Estimated by a model fitted to DFT

| formula | space group | case | method | remark | result |
|---|---|---|---|---|---|
| bixbyite In2O3 | Ia-3 | Be_{In}–Li_{In} center | ML-HSE | - | association energy (isolated defects minus complex) for (Be_{In}–Li_{In})′′ from Be_{In}′ + Li_{In}′ 0.34 eV |
| tungstenite (WS2) | P63/mmc | Ag_{W}–O_{S} center | surrogate HSE | - | association energy (isolated defects minus complex) for (Ag_{W}–O_{S})′′′ from Ag_{W}′′′ + O_{S}× 0.42 eV |
| GaN | - | Mn_{Ga}–Y_{Ga} center | ML-predicted HSE | shallow levels aren't counted | charge-state transition level (2+/+) under the CBM 2.81 eV |
| rutile TiO2 | - | C_{Ti}–Mn_{Ti} center | estimated HSE | - | association energy (isolated defects minus complex) for neutral defects 0.22 eV |
| MgO | Fm-3m | Ti on Mg's site next to Zr on Mg's site | surrogate HSE | - | association energy (isolated defects minus complex) for (Ti_{Mg}–Zr_{Mg})• from Ti_{Mg}× + Zr_{Mg}• 0.45 eV |
| InP | - | As_{P}–Fe_{i} center | surrogate HSE | - | association energy (isolated defects minus complex) for (As_{P}–Fe_{i})• from As_{P}× + Fe_{i}• 0.12 eV |
| β-Si3N4 | - | Mg_{Si}–Sc_{Si} center | estimated HSE | - | association energy (isolated defects minus complex) for Fermi level in the middle of the gap -1.31 eV |
| 4H-SiC | P63mc | Mg_{Si}–Ta_{Si} center | estimated HSE | shallow levels aren't counted | charge-state transition level (0/−) referenced to the VBM 0.7 eV |
| monoclinic Ga2O3 | - | Mg_{Ga}–Te_{O} center | ML-estimated HSE | shallow levels aren't counted | charge-state transition level (+/−) under the CBM 2.02 eV |
| alpha-SnO | P4/nmm | La on Sn's site next to interstitial H | surrogate HSE | shallow levels aren't counted | charge-state transition level (2+/0) referenced to the VBM 0.12 eV |
| TaLiO3 | R3c | Ga_{i} migration, rhombohedral, charge state +1 | surrogate HSE | - | migration barrier 1.23 eV |
| GaP | - | In_{Ga}–Mg_{Ga} center | ML-estimated HSE | - | association energy (isolated defects minus complex) for neutral defects 0 eV |
| AlN | P63mc | C migration by the interstitial mechanism, wurtzite, charge 0 | ML-estimated r²SCAN | - | migration barrier 1.73 eV |
| Si | - | Pd_{Si}–F_{i} center | ML-HSE | - | association energy (isolated defects minus complex) for (Pd_{Si}–F_{i})× from Pd_{Si}′ + F_{i}• 1.05 eV |
| hexagonal GeO2 | - | Hf_{Ge}–Ti_{Ge} center | surrogate HSE | - | association energy (isolated defects minus complex) for (Hf_{Ge}–Ti_{Ge})• from Hf_{Ge}× + Ti_{Ge}• 0.39 eV |
| ZnGaInO4 | P2/m | Lu_{Ga}–H_{i} center, an ordered alloy | ML-HSE | - | association energy (isolated defects minus complex) for neutral defects 0.22 eV |
| α-quartz SiO2 | P3221 | Be_{Si}–Hf_{Si} center | estimated HSE | - | association energy (isolated defects minus complex) for neutral defects 1.21 eV |
| GaAs | - | Zn_{Ga}–Cr_{i} center | ML-HSE | shallow levels aren't counted | charge-state transition level (+/0) under the CBM 0.86 eV |
| polar orthorhombic HfO2 | Pca21 | Ti_{Hf}–Na_{i} center | surrogate HSE | - | association energy (isolated defects minus complex) for (Ti_{Hf}–Na_{i})× from Ti_{Hf}′ + Na_{i}• 0.64 eV |
| sinoite (Si2N2O) | - | K_{Si}–Sb_{Si} center | estimated HSE | shallow levels aren't counted | charge-state transition level (2−/3−) referenced to the VBM 6.04 eV |
| corundum (Al2O3) | - | F_{O}–Te_{O} center | ML-estimated HSE | shallow levels aren't counted | charge-state transition level (2+/+) under the CBM 6.43 eV |
| BN | F-43m | Au_{i} migration, zinc-blende, charge state -1 | surrogate r²SCAN | - | migration barrier 3.02 eV |
| YOF | R-3m | W_{i} migration, rhombohedral, charge state +6 | ML-predicted r²SCAN | - | migration barrier 2.74 eV |
| cubic Sc2O3 | - | B_{Sc}–V_{Sc} center | estimated HSE | shallow levels aren't counted | charge-state transition level (0/−) referenced to the VBM 1.84 eV |